According to ML-r2SCAN, the (1 1 3) surface plane of Ta-V-Mo compound TaV4Mo5 (space group #123) has a work function φ of 4.09 eV.